According to ML-r2SCAN+rVV10 with HSE06 band edges, the rhombohedral calcium cyanamide (01-12)/rhombohedral germanium telluride (11-20) heterointerface has a VBO (CaCN2 relative to GeTe) of -1.90 eV.

At the ML-r²SCAN level, RhPt9Cu2 (P4/mmm) shows a plasma frequency of 4.97 eV.

At the ML-r2SCAN+U and HSE06 level, La2NiRuO6 (R-3, No. 148) shows an optical permittivity ε_opt of 5.63.

According to ML-r²SCAN, RePt12Ga3 (P4/mmm, No. 123) has a formation energy per atom of -0.36 eV atom⁻¹.

According to ML-r²SCAN, NbNi4Zn (210) (F-43m, No. 216) has a meta-GGA (r2SCAN) adsorption energy for *O of -1.54 eV.

At the ML-r2SCAN+rVV10 with HSE06 band edges level, a film of cubic ScPd3(110) on orthorhombic antimony trisulfide (100) (remark: this method failed a lab check) shows an electron Schottky barrier of 0.69 eV.

At the ML-r²SCAN level, Nb2NiB2 (Immm, No. 71) shows a plasma frequency of 3.86 eV.

According to ML-r²SCAN, NbTcPt2 (P6_3, No. 173) has a formation energy per atom of -0.55 eV atom⁻¹.

At the ML-HSE06+SOC level, the In0.6875Al0.3125P/Al0.125Ga0.875As0.4375Sb0.5625 heterojunction, strained to GaSb (001) (remark: this method failed a lab check) shows a VBO (In0.6875Al0.3125P relative to Al0.125Ga0.875As0.4375Sb0.5625) of -0.70 eV.

At the ML-r²SCAN level, zirconia with a Sn3Ti overlayer (remark: a learned potential made the glass; this method failed a lab check) shows an eWF of 4.01 eV.

According to ML-r²SCAN, Ir2CoSb (I4/mmm, No. 139) has a formation energy per atom of 0.05 eV atom⁻¹.

According to ML-r2SCAN+rVV10, a-Mg-S-Ga-Si (31 at.% S, 23 at.% Ga and 4 at.% Si, balance Mg) (remark: a learned potential made the glass) has a material density of 3.06 g/cm3.

According to ML-r2SCAN+rVV10, SiB4O8 (Pba2, No. 32) has a shear modulus G of 140 GPa.

According to ML-r2SCAN with HSE06 band edges, TaNi2Ga on AlGaN2(10-10) (remark: this method failed a lab check) has an electron Schottky barrier of 1.73 eV.

At the ML-r2SCAN+rVV10 level, a-C-B (23 at.% B, balance C, 2.310 g/cc) (remark: a learned potential made the glass) shows a Young's modulus E of 294 GPa.

According to ML-r2SCAN with hybrid band edges, Si0.7Zr0.3O2/indium arsenide (remark: a learned potential made the glass; this method failed a lab check) has a conduction band offset (Si0.7Zr0.3O2 minus InAs) of 4.40 eV.